| compound | symmetry | system | functional | electron work function [eV] |
|---|---|---|---|---|
| ScMo2Mn9 | F222 | (001) surface | ML-DFT-r2SCAN | 3.84 |
| Ba5InSi2 | I4/mcm, no. 140 | (110)-oriented surface | ML-DFT-r2SCAN | 2.18 |
| Y6PdAu5 | Pmmm | (120) surface | ML-DFT-r2SCAN | 3.17 |
| Th6Sc2O | Fm-3m, no. 225 | (311)-oriented surface | ML-DFT-r2SCAN | 3.19 |